Surrogate-model predictions

* ordered Hf₀.₅Zr₀.₅O₂ [Pc], pair made of Si substituting for Zr and K substituting for Hf, compositionally ordered alloy: ML-HSE pair binding energy for K_{Hf}⁻ + Si_{Zr}⁰ ⇌ (K_{Hf}–Si_{Zr})⁻ (> 0 is attractive) 1.68 eV
* indium monophosphide, pair made of an interstitial H atom and Ti substituting for In: surrogate HSE pair binding energy for Fermi energy at the conduction band edge (> 0 is attractive) 0.54 eV